| formula | theory | remark | Schottky barrier to the conduction band [eV] |
|---|---|---|---|
| ZrZn2 on Ga2AsSb(110) | ML-r2SCAN with HSE06 band edges | this method failed a lab check | 0.0 |
| GaN(10-10)/Fe3Ge interface | ML-r2SCAN with HSE06 band edges | this method failed a lab check | 1.0 |
| 6H-SiC(0001)/V3Ge interface | ML-r2SCAN with HSE06 band edges | this method failed a lab check | 0.7 |
| GaN(10-10)/Ir interface | ML-r2SCAN with HSE06 band edges | this method failed a lab check | 1.5 |
| GaN(10-10)/WN interface | ML-r2SCAN with HSE06 band edges | this method failed a lab check | 0.7 |
| VIr on F-terminated diamond(111) | ML-r2SCAN with HSE06 band edges | this method failed a lab check | 0.8 |
| AlAs(001)/Mo5Si3 interface | ML-r2SCAN with HSE06 band edges | this method failed a lab check | 0.9 |
| SiGe(001)/CaMg2 interface | ML-r2SCAN with HSE06 band edges | this method failed a lab check | 0.3 |
| NbIr on InAs(001) | ML-r2SCAN with HSE06 band edges | this method failed a lab check | -0.4 |
| CdTe(001)/Mo2B interface | ML-r2SCAN with HSE06 band edges | this method failed a lab check | 0.5 |
| Ge(111)/Cr interface | ML-r2SCAN with HSE06 band edges | this method failed a lab check | 0.6 |
| Mo8P5 on SiGe(110) | ML-r2SCAN with HSE06 band edges | this method failed a lab check | 0.7 |
| CdSe(0001)/TiRh3 interface | ML-r2SCAN with HSE06 band edges | this method failed a lab check | -0.3 |
| Si(110)/TaAl3 interface, with segregated Ca | ML-r2SCAN with HSE06 band edges | this method failed a lab check | 0.3 |
| InGaP2(001)/Pt3Sn interface | ML-r2SCAN with HSE06 band edges | this method failed a lab check | 0.9 |
| ZrZn2 on ZnO(000-1) | ML-r2SCAN with HSE06 band edges | this method failed a lab check | 0.2 |